Estimates for ideal, clean interfaces

surrogate r2SCAN+rVV10 predicts that Rh(111) on SnO2(100) (rutile structure) (remark: this method failed a lab check: a work of adhesion's change between two substrates) has a work of separation W_sep of 1.68 J/m^2.
surrogate r2SCAN+rVV10 predicts that hexagonal WC(10-10) on top of olivine-type BeAl2O4(100) (remark: this method failed a lab check: work of separation) has a work of separation W_sep of 1.22 J/m^2.
surrogate r2SCAN+rVV10 predicts that CrB-type NiB(111) on top of tetragonal Ga2Te5(100) (remark: this method failed a lab check: work of separation) has a work of separation W_sep of 0.5 J/m^2.
surrogate r2SCAN+rVV10 gives Pm-3m TiTc(110) on Fm-3m KBr(110) (remark: this method failed a lab check: work of separation) a work of separation W_sep of 0.46 J/m^2.
surrogate r2SCAN+rVV10 predicts that cubic LaRu2(100) on top of rhombohedral La4Ti3O12(10-14) (remark: this method failed a lab check: work of separation) has a work of separation W_sep of 1.91 J/m^2.
surrogate r2SCAN+rVV10 gives monoclinic LuTaO4(11-1) on top of cubic OsSi(100) a work of separation W_sep of 1.45 J/m^2.
surrogate r2SCAN+rVV10 predicts that tetragonal Co2B(101) on top of body-centered cubic Ta(110) has a work of separation W_sep of 5.05 J/m^2.
surrogate r2SCAN+rVV10 predicts that hexagonal V2AlC(0001) on top of CuAu-type NbIr(100) has a work of separation W_sep of 5.64 J/m^2.